the junction between KTaO3 and KNb0.75Sb0.25O3, coherently strained to (001)-oriented PrScO3 was studied in an ML model of a dielectric-dependent hybrid+SOC (remark: this method failed a lab check), where its valence band offset of KTaO3 with respect to KNb0.75Sb0.25O3 equals 0.03 eV.
the junction between β-Ga2O3 and β-Al0.75In0.5Ga0.75O3, coherently strained to (010)-oriented β-Al0.5In0.25Ga1.25O3 was studied in an ML model of a dielectric-dependent hybrid+SOC (remark: this method failed a lab check), where its valence band offset of β-Ga2O3 with respect to β-Al0.75In0.5Ga0.75O3 equals -0.04 eV.